Machine-learning estimates, not calculations

[ML-estimated r2SCAN] silicon carbide (F-43m, #216), migration of the Cr_C–Vac_C pair, 3C, charge state +1: migration barrier = 5.41 eV